ML-HSE predicts that BiFeO3 (space group Pm) has a clamped-ion dielectric permittivity ε(∞) of 5.86. ML-HSE predicts that AuTiF6 (space group P-1) has a clamped-ion dielectric permittivity ε(∞) of 2.80. ML-HSE predicts that Fr3GaF6 (space group Fm-3m) has a clamped-ion dielectric permittivity ε(∞) of 2.32. ML-r2SCAN+U and HSE06 gives CoAlO3 (space group R32) a clamped-ion dielectric permittivity ε(∞) of 4.80. ML-r²SCAN gives K4Sr2ZrNbO7N (space group P1) a high-frequency dielectric constant ε∞ (r2SCAN) of 3.38. ML-r2SCAN+U and HSE06 predicts that MgVO2 (space group R-3m) has a clamped-ion dielectric permittivity ε(∞) of 4.08. ML-r²SCAN predicts that TlBi2In3S9 (space group P21/m) has a high-frequency dielectric constant ε∞ (r2SCAN) of 8.5. ML-HSE gives KAs2O5 (space group C2) a clamped-ion dielectric permittivity ε(∞) of 2.83. ML-HSE gives Ba3ZnCd3HgS8 (space group P63mc) a clamped-ion dielectric permittivity ε(∞) of 5.22. ML-r2SCAN and r2SCAN+rVV10 predicts that SnSb2 (space group Pbam) has a clamped-ion dielectric permittivity ε(∞) of 17.7. ML-HSE06, on the structure from r2SCAN+U predicts that GaTaO4 (space group C2/m) has a clamped-ion dielectric permittivity ε(∞) of 3.74. ML-r²SCAN predicts that Ca4MgSi2PbF20 (space group P21) has a high-frequency dielectric constant ε∞ (r2SCAN) of 2.22. ML-r²SCAN gives BaCa(O2)2 (space group P4/mmm) a high-frequency dielectric constant ε∞ (r2SCAN) of 3.32. ML-r²SCAN predicts that K3BeAlSi2O8 (space group P21212) has a clamped-ion dielectric permittivity ε(∞) of 2.45. ML-r²SCAN predicts that YAlGa3N5 (space group Cm) has a clamped-ion dielectric permittivity ε(∞) of 5.65. ML-r2SCAN and r2SCAN+rVV10 gives Rb3P (space group Pn-3m) a clamped-ion dielectric permittivity ε(∞) of 6.31. ML-HSE predicts that Ti6V4SnO19 (space group C2/m) has a clamped-ion dielectric permittivity ε(∞) of 6.46. ML-r2SCAN and r2SCAN+rVV10 predicts that Zr4SiGe3Te12Se4 (space group Cmc21) has a clamped-ion dielectric permittivity ε(∞) of 11.2. ML-HSE06, on the structure from r2SCAN+rVV10 gives Ga7SnBi7S23 (space group R3m) an electronic contribution to the relative permittivity at the HSE06 level of 7.78. ML-r²SCAN predicts that Li3TbTe3 (space group R-3) has a clamped-ion dielectric permittivity ε(∞) of 5.91. ML-HSE predicts that Ca2RuH6 (space group Fm-3m) has a clamped-ion dielectric permittivity ε(∞) of 4.10. ML-r²SCAN predicts that Cs3Pa2VAs6 (space group P-1) has a clamped-ion dielectric permittivity ε(∞) of 10.5. ML-HSE gives Sr8Tl2S11 (space group P4122) a clamped-ion dielectric permittivity ε(∞) of 4.96. ML-r2SCANh predicts that K4Eu2UGe4O16 (space group P-1) has a clamped-ion dielectric permittivity ε(∞) of 2.98.